Source of all values: a machine-learned model estimating the named method's output, not calculations or measurements. Some random noise has been added.

Within the ML-estimated HSE06 approximation, the binding energy (positive if they attract) (between neutral defects) for Ga on Si's site next to Ga on Si's site in zinc-blende SiGe (F-43m, an ordered alloy) takes the value 0.8 eV.
For Hf_Si–F_Ge in zincblende SiGe (ordered alloy phase), the E_bind for neutral pair from neutral constituents (positive if bound) at the ML-estimated HSE06 level of theory is 3.1 eV.
The ML-estimated HSE06 number for the pair binding energy for neutral pair from neutral constituents (> 0 is attractive) of the La_Ge-P_Si complex in zinc-blende SiGe (F-43m, an ordered alloy) is 2.39 eV.
System: a pair made of the scandium interstitial and a substitutional scandium atom in diamond cubic elemental silicon (Fd-3m); functional: ML-estimated HSE06; binding energy (positive if they attract) (between neutral defects): 2.21 eV.
Modelling the Ag_{i}-Zn_{Ge} complex in Ge with ML-estimated HSE06, one finds that the Eb for neutral pair from neutral constituents (positive if bound) is 1.34 eV.
For a Cr interstitial paired with a Hf interstitial in zincblende Si0.5Ge0.5 (ordered alloy), ML-estimated HSE06 gives the association energy (neutral pair from neutral constituents, positive = bound) as 0.92 eV.
In ML-estimated HSE06, the attachment energy (one extra neutral interstitial joining a neutral cluster, positive if bound) associated with the complex formed when an extra copper atom between lattice sites joins the N2V cluster in diamond cubic Si (Fd-3m) is 2.7 eV.
Note that the ML-estimated HSE06 incremental interstitial binding energy for the vacancy-dopant cluster Bi2V in diamond cubic Si after capturing interstitial gold (remark: all defects neutral) is 4.1 eV.
ML-estimated HSE06 puts the binding energy of the complex (isolated defects minus complex) for neutral pair from neutral constituents for the Zrᵢ-Hᵢ associate in germanium at 1.7 eV.
If you need the incremental binding energy (separate cluster and interstitial minus the combined complex, all neutral) for one zirconium atom in an interstitial position held at a cluster of four C substituted next to a vacancy in diamond-cubic Ge (No. 227), ML-estimated HSE06 gives 6.0 eV.
Density functional theory with ML-estimated HSE06 puts the total binding energy (energy released on assembling the neutral cluster from isolated neutral defects) for the dopant-decorated vacancy Al2BeV in silicon at 3.7 eV.
